Estimates, from a fitted model

Table. ML-estimated lattice part of the thermal conductivity [W/(m K)].
Zn8IS8 is 9.3
GeSeO is 3.85
CdEu2Sb2 is 0.55
VTa3Se6 is 3.86
Si3Sb2As is 8.3
CdRb2Si3S8 is 1.09
Cu0.009Ag0.001Bi2S3 is 1.00
Er5Ge2S2 is 4.06
In4NdNaO8 is 3.51
Be2YbSb2 is 6.5
Ag2SrSe2 is 0.93
Cs2O5 is 0.87
TiSeO is 3.83
Sn0.4Pb0.6S [Pnma, #62] is 0.69
NiZr2Sb5As is 2.39
CeP2Ni is 5.9